Surrogate-model predictions

3C-SiC (F-43m, cubic), interstitial zinc (Zn_{i}) diffusion, q = 0 by ML-predicted r2SCAN → migration barrier 1.53 eV
Ti (P63/mmc), Ca migration by the vacancy mechanism, hcp, on Ti's site, paired with a vacancy of Ti by surrogate r2SCAN → migration barrier 1.05 eV
corundum Al2O3 (R-3c, rhombohedral), interstitial phosphorus (P_{i}) diffusion, q = +3 by ML-r2SCAN → migration barrier 2.78 eV
GeO2 (P3121), vanadium migration by the interstitial mechanism, α-quartz, charge +3 by ML-estimated HSE06 → migration barrier 0.89 eV